Surrogate-model predictions

Cmcm SrSn(111) on P42/mnm IrO2(100) / estimated r2SCAN+rVV10 / work of separation: 2.64 J/m²
Zn(0001) on Ta-ended Ta2N(0001) (ε-Fe2N structure) / estimated r2SCAN+rVV10 (remark: this method has passed no lab check, and failed one on pairs that react) / work of separation: 3.44 J/m²
R-3c Ni3C(01-12) on R-3 MgTiO3(0001) / estimated r2SCAN+rVV10 (remark: this method failed a lab check: work of separation) / work of separation: 1.96 J/m²
Im-3m Na(110) on Cmmm Ta5B6(010) / estimated r2SCAN+rVV10 / work of separation: 1.77 J/m²
orthorhombic MoO₃ (100) with an orthorhombic Ag₂BaSnSe₄ (001) overlayer / estimated r2SCAN+rVV10 / work of separation: 0.31 J/m²
tetragonal K₂PdCl₄ (100) with a hexagonal WB₂ (0001) overlayer / estimated r2SCAN+rVV10 (remark: this method failed a lab check: work of separation) / work of separation: 0.26 J/m²
orthorhombic MgSiN₂ (100) with an orthorhombic Nb₂C (201) overlayer / estimated r2SCAN+rVV10 (remark: this method failed a lab check: work of separation) / work of separation: 2.65 J/m²
rock-salt MgO (100) with an orthorhombic PbCl₂ (100) overlayer / estimated r2SCAN+rVV10 / work of separation: 0.27 J/m²